Crystal & Space group & System & Functional & Result \\
\hline
CrIr2 & I4/mmm & (110) surface & ML-r²SCAN & ΔE_H* (r2SCAN) -0.6 eV \\
(001)-oriented Al31B12LiSi8 surface & Pm & - & ML-r²SCAN & H2O adsorption energy (r2SCAN) -0.8 eV \\
(01-12)-oriented B8HoLaNb2 surface & R-3m & - & ML-r²SCAN & ΔE_O* (r2SCAN) -2.5 eV \\
(201)-oriented Bi2FeS4 surface & Cmmm & - & ML-BEEF-vdW, on RPBE's structures & Cl adsorption energy (BEEF-vdW) -0.4 eV \\
(001)-oriented CoRuSi2Sr2 surface & P-4m2 & - & ML-RPBE & ΔE_S (RPBE) -2.4 eV \\
(11-21)-oriented PbRhTm surface & P-62m & - & ML-r²SCAN & ΔE_F* (r2SCAN) -2.3 eV \\
(121)-oriented BaMgP2Pt2 surface & Pmc21 & - & ML-RPBE & ΔE_S (RPBE) -1.3 eV \\
Pt2ZnAl3 & Pmc21 & (120) surface & ML-RPBE & ΔE_O (RPBE) -1.2 eV \\
(100)-oriented NSiZr surface & P4/nmm & - & an ML model of the study of adsorption in HSE06+D4 (starting from r2SCAN's structures) & CO adsorption energy (HSE06+D4) -1.6 eV \\
(101)-oriented Au3Cu5In2Rh5Y5 surface & Pmmm & - & an ML model of the study of adsorption in HSE06 (starting from r2SCAN+rVV10's structures) & E_ads(S) from HSE06 -2.5 eV \\
NiPdAl2 & Fm-3m & (100) surface & ML-RPBE & ΔE_H (RPBE) -0.2 eV \\
(0001)-oriented AlCa2Pt surface & R3m & - & ML-RPBE & energy of adsorption of CH3 (GGA-RPBE) 0.5 eV \\
(0001)-oriented Ge3Zr5 surface & P63/mcm & - & ML-r²SCAN & ΔE_H* (r2SCAN) -1.6 eV \\
(0001)-oriented C4Ga3Re6 surface & P-6m2 & - & ML-r²SCAN & ΔE_H* (r2SCAN) -0.5 eV \\
(0001)-oriented B4CrNa surface & P6/mmm & - & an ML model of the study of adsorption in HSE06 (starting from r2SCAN+rVV10's structures) & E_ads(O) from HSE06 -0.1 eV \\
IrSiTe & P21/c & (100) surface & ML-RPBE & ΔE_H (RPBE) -0.1 eV \\
(101)-oriented Co2PtZr surface & P4/mmm & - & ML-RPBE & ΔE_H (RPBE) -0.6 eV \\
TaCoSi & Pnma & (001) surface & an ML model of the study of adsorption in HSE06+D4 (starting from r2SCAN's structures) & ΔE_ads of H (HSE06-D4) -1.2 eV \\
(110)-oriented BaIrO2 surface & Cmcm & - & ML-RPBE & ΔE_O (RPBE) 1.6 eV \\
CaLa2TiO6 & P21/c & (010) surface & ML-r²SCAN & CH3 adsorption energy (r2SCAN) 1.1 eV \\
Ag5Ga3 & Cmmm & (221) surface & an ML model of the study of adsorption in HSE06+D4 (starting from r2SCAN's structures) & CO adsorption energy (HSE06+D4) -0.3 eV \\
(100)-oriented Cu2Ga3Sc surface & Cmcm & - & ML-RPBE & ΔE_N (RPBE) -0.7 eV \\
Ti3Nb2Si3 & P63/mcm & (0001) surface & ML-RPBE & ΔE_H (RPBE) -1.2 eV \\
(010)-oriented Cs3O4 surface & Fdd2 & - & ML-RPBE & ΔE_O (RPBE) 2.0 eV \\
ScRuPtGa & F-43m & (211) surface & ML-RPBE & ΔE_H (RPBE) -0.7 eV \\
(001)-oriented CeGe5Ru surface & I4/mcm & - & an ML model of the study of adsorption in HSE06 (starting from r2SCAN's structures) & E_ads(H) from HSE06 -0.1 eV \\
(-111)-oriented C8H12NNaO10 surface & P-1 & - & an ML model of the study of adsorption in HSE06 (starting from r2SCAN's structures) & E_ads(N) from HSE06 2.5 eV \\
tantalum diantimonide (TaSb2) & P6222 & (0001)-oriented surface & an ML model of the study of adsorption in HSE06+D4 (starting from r2SCAN's structures) & ΔE_ads of H (HSE06-D4) -0.6 eV \\
(20-1)-oriented KNb5Rb8 surface & Cm & - & ML-r²SCAN & ΔE_H* (r2SCAN) -0.4 eV \\
(10-10)-oriented Mn12Si5 surface & R32 & - & ML-RPBE & ΔE_H (RPBE) -0.7 eV \\
diphosphorus trisulfide (P2S3) & P2/c & (10-2)-oriented surface & an ML model of the study of adsorption in HSE06+D4 (starting from r2SCAN+rVV10's structures) & ΔE_ads of O (HSE06-D4) 1.6 eV \\
lanthanum scandate (LaScO3) & Pm-3m & (110)-oriented surface & an ML model of the study of adsorption in HSE06 (starting from r2SCAN's structures) & E_ads(F) from HSE06 0.1 eV \\